Surrogate-model predictions

{"formula": "P-421c Pd4Se(100) on P63/mmc Zr2InN(0001)", "xc": "ML-predicted r²SCAN+rVV10", "work of separation [J/m²]": 4.77}